Estimates from a network trained on simulations for real and hypothetical materials (not calculations):

| Compound | Space group | Case | Theory | Surface formation energy [J/m2] |
|---|---|---|---|---|
| Ti2NbTa | Imm2, no. 44 | (001)-oriented surface | ML-r2SCAN | 2.11 |
| PrSbSe | P4/nmm | (001) surface | ML-r2SCAN+rVV10 | 0.62 |
| Zr6Mn2FeN3 | P-4m2, no. 115 | (112)-oriented surface | ML-r2SCAN | 1.95 |
| PdPtAl | P-62m, no. 189 | (11-20)-oriented surface | ML-r2SCAN | 1.72 |
| Ag2ScTi2S6 | P-31m, no. 162 | (0001)-oriented surface | ML-r2SCAN | 0.38 |
| K3YGaBiO8 | Fm-3, no. 202 | (211)-oriented surface | ML-r2SCAN | 0.81 |
| LaPd5 | P6/mmm, no. 191 | (20-21)-oriented surface | ML-PBEsol | 1.59 |
| Zr6PdIn | Pm-3, no. 200 | (110)-oriented surface | ML-r2SCAN | 1.84 |
| Ti2BeAlGaCo | Cm, no. 8 | (310)-oriented surface | ML-r2SCAN | 2.11 |
| Sc2GeSe5 | P-1, no. 2 | (012)-oriented surface | ML-r2SCAN+rVV10 | 0.45 |
| Cu5Al | P-62m | (21-30) surface | ML-r2SCAN | 1.70 |
| Ti4VGa | P21/m | (001) surface | ML-r2SCAN | 1.95 |